{"compound": "copper zinc aluminum sulfide (CuZn2AlS4)", "space_group": "Pc", "system": "(210) surface, from the bulk band edges", "method": "ML-r2SCAN", "CBM depth below vacuum [eV]": 3.44}